Estimated by a model fitted to DFT

4H-SiC, Br on Si's site next to interstitial F; surrogate HSE06 (remark: shallow levels aren't counted); ε(+2/+1) measured down from the conduction band edge 1.63 eV
diamond cubic silicon (Fd3̄m, No. 227), complex of substitutional vanadium and an interstitial Ni atom; ML-estimated DFT-HSE06; association energy (positive = bound) for vanadium_{Si}⁻¹ + Niᵢ⁰ ⇌ (vanadium_{Si}–Niᵢ)⁻¹ 0.3 eV